Surrogate-model predictions

* NbAu2 (10-11) [P6/mmm]/lead metaantimonate (10-12) [P-31m]: estimated r2SCAN+rVV10 (remark: this method failed a lab check: work of separation) W_sep 2.1 J/m2
* I4/mmm Pa(101) on P6/mmm YCu5(11-21): estimated r2SCAN+rVV10 W_sep 3.5 J/m2
* tungsten (100) [Im-3m]/TmAu (100) [Pm-3m]: estimated r2SCAN+rVV10 W_sep 3.72 J/m2
* P6/mmm YSi2(10-11) on Fd-3m YRh2(100): estimated r2SCAN+rVV10 W_sep 3.57 J/m2
* P21/c HfO2(111) on Pnma BiCuS2(001): estimated r2SCAN+rVV10 W_sep 0.66 J/m2
* lanthanum tristannide (100) [Pm-3m]/ScPt3 (111) [Pm-3m]: estimated r2SCAN+rVV10 W_sep 2.77 J/m2
* magnesium chloride (0001) [P-3m1]/4H silicon carbide (0001)B: estimated r2SCAN+rVV10 W_sep 0.33 J/m2
* indium monosulfide (100) [Pnnm]/RuAl2 (001) [Fddd]: estimated r2SCAN+rVV10 W_sep 1.31 J/m2
* cobalt (0001) on a polar orthorhombic hafnia-type hafnium oxide (110) substrate: estimated r2SCAN+rVV10 (remark: this method failed a lab check: a work of adhesion's change between two substrates) W_sep 1.75 J/m2
* Immm Na2PtO2(011) on I-42d CuAlS2(110): estimated r2SCAN+rVV10 W_sep 0.77 J/m2
* Pnma Li3PO4(100) on Pmn21 Cu3AsS4(110): estimated r2SCAN+rVV10 W_sep 0.28 J/m2
* Pm-3n Nb3Sn(100) on Pm-3m HoHg(110): estimated r2SCAN+rVV10 W_sep 2.83 J/m2
* P63/mmc Nb2GaC(0001) on Fd-3m Si(110): estimated r2SCAN+rVV10 (remark: this method failed a lab check: work of separation) W_sep 4.23 J/m2
* ScRh3 (110) [Pm-3m]/HfRu (111) [Pm-3m]: estimated r2SCAN+rVV10 W_sep 5.03 J/m2
* P63/mmc C(0001) on P-3m1 SrZn2As2(0001): estimated r2SCAN+rVV10 (remark: this method failed a lab check: work of separation) W_sep 0.33 J/m2
* iridium triphosphide (110) [Im-3]/potassium magnesium hydride (110) [Pm-3m]: estimated r2SCAN+rVV10 W_sep 1.89 J/m2